* β-Ga2O3(001) with a ZrSi overlayer: ML-r²SCAN with HSE06 band edges (remark: this method failed a lab check) n-type SBH -0.01 eV